Predictions of a model fitted to DFT (not calculations)

We ran ML-r2SCAN with HSE06's shift on amorphous Si67Co19C14 oxide (remark: a learned potential made the glass; this method failed a lab check) and found that its estimated Tauc gap is 5.09 eV.

When amorphous Si–Y–O–N (30.5 at.% Si, 6.7 at.% Y, 46.5 at.% O and 16.3 at.% N) is calculated with ML-r2SCAN with HSE06's shift (remark: a learned potential made the glass; this method failed a lab check), the estimated Tauc gap is 5.23 eV.

When amorphous SbTeSe (atomic ratio Sb:Te:Se = 47:27:26) is calculated with ML-r2SCAN with HSE06's shift (remark: a learned potential made the glass; this method failed a lab check), the estimated Tauc gap is 0.72 eV.

When amorphous SbSeS (atomic ratio Sb:Se:S = 55:23:22) is calculated with ML-r2SCAN with HSE06's shift (remark: a learned potential made the glass; this method failed a lab check), the estimated Tauc gap is 0.74 eV.